ML-r2SCAN predicts that Cr2InPt [Pmm2] has a N(EF) with SOC of 0.415 per eV per atom.
ML-r2SCAN+rVV10 gives a-Ge29.2Al3.4Hf1.4O66.1 (remark: a learned potential made the glass) an average coordination number of the cations of 4.18.
ML-r2SCAN gives Mg4AuGa [R-3m] a transverse sound velocity of 2.20 km s⁻¹.
ML-r2SCAN+rVV10 gives DyU2Co2Br6ClF2 [C2/m] (remark: 4f moments left out) a saturation magnetisation μ_0M_s of 0.128 T.